Estimated by a model fitted to DFT

[ML-estimated HSE06] 4H-SiC in P63mc, Au on Si's site next to Se on Si's site: pairing energy (Au_{Si}′′ + Se_{Si}^• ⇌ (Au_{Si}-Se_{Si})′, energy released on pairing) = 1.94 eV
[ML-predicted HSE06] monoclinic HfO2 in P21/c, Sn on Hf's site next to Te on O's site: pairing energy (Sn_{Hf}^× + Te_{O}^•••• ⇌ (Sn_{Hf}-Te_{O})^••••, energy released on pairing) = 0.63 eV
[ML-estimated HSE06] gallium nitride GaN, complex of Si incorporated on the Ga sublattice and Na in an interstitial position: pairing energy (neutral pair from neutral constituents, energy released on pairing) = -0.49 eV
[ML-predicted HSE06] Si, complex of Cr in an interstitial position and Mn in an interstitial position: pairing energy (neutral pair from neutral constituents, energy released on pairing) = 0.93 eV
[surrogate HSE06] wurtzite AlN in P63mc, As on Al's site next to Ti on Al's site: pairing energy (As_{Al}^× + Ti_{Al}^• ⇌ (As_{Al}-Ti_{Al})^•, energy released on pairing) = 0.45 eV
[estimated HSE06] theta-Al2O3, complex of Ag incorporated on the Al sublattice and F incorporated on the O sublattice: pairing energy (Fermi level at the valence band maximum, energy released on pairing) = 0.29 eV